* Mg2Ga3N5O19 (space group C2/m): ML-r²SCAN optical dielectric constant 2.72
* CsAgC2 (space group P42/mmc), (001) surface: ML-RPBE DFT-RPBE adsorption energy E_ads of N 2.05 eV
* CuZn(110) on MoB2(01−12) (rhombohedral MoB2 structure): ML-r2SCAN+rVV10 (remark: this method failed a lab check) work of separation W_sep 3.03 J/m2
* iron monogermanide (space group Pnma), (011) facet: ML-RPBE DFT-RPBE adsorption energy E_ads of H -0.18 eV